Task: estimate the ML-r2SCAN+rVV10 result for the (11-1) surface of K2Y2ZrS6 (C2/m).
Answer: surface energy 0.56 J/m2

Q: What does ML-HSE06 hybrid DFT give for tetragonal F2OSr2Ta2Ti2 (I4/mmm)?
A: The predicted band gap is 0.00 eV.